Approximate values from a learned model for known or invented materials (not simulated directly).

K6ScIn12Cu4Ag20 [P4/mmm, tetragonal]
functional: ML-r2SCAN meta-GGA
plasma frequency: 4.44 eV

SrAu2SnTeS3 [I-4]
functional: ML-r2SCAN and r2SCAN+rVV10
electronic permittivity: 7.43

Ba2P2Se6 [P21/c, monoclinic], selenium-site titanium (TiSe)
functional: ML-r2SCAN+rVV10 with HSE06 band edges
remark: further charges may be stable
transition level above valence band (+1/0): 1.43 eV

Li4ZrO4 [Cmcm, orthorhombic], native oxygen interstitial (O_i)
functional: ML-HSE06 hybrid DFT
remark: further charges may be stable
transition level above valence band (+1/0): 0.77 eV

melt-quenched amorphous S-Ge-Se-Ga (26 at.% Ge, 25 at.% Se and 21 at.% Ga, balance S)
functional: ML-r2SCAN+rVV10
remark: a learned potential made the glass
density: 4.22 g/cm³

La8Si5Sb [I-4]
functional: ML-r2SCAN meta-GGA
plasma frequency: 1.38 eV

melt-quenched amorphous Ge-Te-Se (26 at.% Te and 18 at.% Se, balance Ge)
functional: ML-r2SCAN+D3
remark: a learned potential made the glass
predicted gap without tail states: 1.12 eV

NaZn4(PO4)3 [P-31c, trigonal]
functional: ML-r2SCAN meta-GGA
predicted band gap: 4.17 eV

LaOsSi3 [I4mm], (100) surface
functional: ML-r2SCAN meta-GGA
work function: 4.03 eV

Ta2RuPtAlSb [R3m]
functional: ML-r2SCAN meta-GGA
remark: without LO-TO splitting
top optical phonon: 315 cm-1

Cd2TeO3 [P21/c, monoclinic], cadmium-on-tellurium antisite (CdTe), defect formation energy minimized over growth conditions
functional: ML-r2SCAN+rVV10 with HSE06 band edges
remark: further charges may be stable
formation energy with Fermi level in mid gap: 2.42 eV

Rb3Cd7Ge2Ir2Pt2 [Cm, monoclinic], (110) slab
functional: ML-r2SCAN meta-GGA
surface energy: 0.48 J/m2

Li32Hf16SbN31 [P3m1, trigonal]
functional: ML-HSE06 hybrid DFT
predicted band gap: 1.67 eV

Ti13Te24 [Im-3m, cubic]
functional: ML-r2SCAN+rVV10
predicted band gap: 0.00 eV

film of Ga(010) on WO3(001)
functional: ML-r2SCAN+rVV10
remark: this method failed a lab check
work of separation: 0.84 J/m²

C8H10FNO4 [C2, monoclinic], (31-1) slab
functional: ML-r2SCAN+rVV10
surface energy: 0.21 J/m2